Estimates for ideal, clean interfaces

Task: estimate the ML-r2SCAN+rVV10 result for V₃B₂(201)/BaMgF₄(010) (remark: this method failed a lab check: work of separation).
Answer: work of separation 0.8 J m-2

Task: estimate the ML-r2SCAN+rVV10 result for Fe₃Si(111)/TiSi₂(021) (Cmcm).
Answer: work of separation 4.05 J m-2

Task: estimate the ML-r2SCAN+rVV10 result for I4/mmm Pt2Si(112) on Fm-3m PrH2(111).
Answer: work of separation 2.35 J m-2

Task: estimate the ML-r2SCAN+rVV10 result for Pm-3m SmRh(110) on P-3m1 Nd2O3(0001) (remark: this method failed a lab check: work of separation).
Answer: work of separation 1.6 J m-2

Q: What does ML-r2SCAN+rVV10 give for Co₂Si(101)/TaNi₃(100)?
A: The work of separation is 4.91 J m-2.

Q: What does ML-r2SCAN+rVV10 give for Pbca HfO2(010) on Fm-3m LiBr(110)?
A: The work of separation is 1.42 J m-2.

Q: What does ML-r2SCAN+rVV10 give for Ag(111) in contact with Nb₂C(01−11) (remark: this method has passed no lab check, and failed one on pairs that react)?
A: The work of separation is 2.42 J m-2.

Task: estimate the ML-r2SCAN+rVV10 result for BaO(100)/Bi₂MoO₆(100).
Answer: work of separation 0.83 J m-2

Q: What does ML-r2SCAN+rVV10 give for TaC(100)/Ti₂N(210)?
A: The work of separation is 3.35 J m-2.

Task: estimate the ML-r2SCAN+rVV10 result for Pm-3m TiRu(110) on F-43m CuI(110) (remark: this method failed a lab check: work of separation).
Answer: work of separation 1.62 J m-2

Q: What does ML-r2SCAN+rVV10 give for CaO(100)/RbI(100)?
A: The work of separation is 0.28 J m-2.

Task: estimate the ML-r2SCAN+rVV10 result for La(111) in contact with ZnTiO₃(0001) (remark: this method failed a lab check: a work of adhesion's change between two substrates).
Answer: work of separation 2.21 J m-2